Estimates, from a fitted model

Table. ML-estimated band gap energy [electronvolts].
SiAu₈S₆ = 1.62
Tl₃Nb₄NaAs₂O₁₇ = 3.35
Gd₄Cs₄Rb₂S₉ = 3.40
Mg₀.₇Mn₀.₃GeN₂ = 3.15
AgSnGeAuS₄ = 1.70
Nb₂VSe₁.₂S₂.₈ (C2/m) = 0.22
CaRu₀.₁₈Pt₀.₈₂O₃ = 1.19
TbLi₃S₃ = 3.23
NaInS0.79Se1.21 = 2.54
Sn₀.₈₉TePb₀.₁₁ = 0.14
WS₁.₈₈O₀.₁₂ = 2.06
Ni0.9Fe0.1O = 3.72
Cs₂RbBiF₅.₈₅H₀.₁₅ = 4.95
Yb₂Te₄S₁₁ (C2/c) = 1.21
Nb₂Tl₄Se₈.₈S₂.₂ = 1.31
C₈H₁₈Br₀.₀₆Cl₁.₉₄N₆O₄Pt = 3.41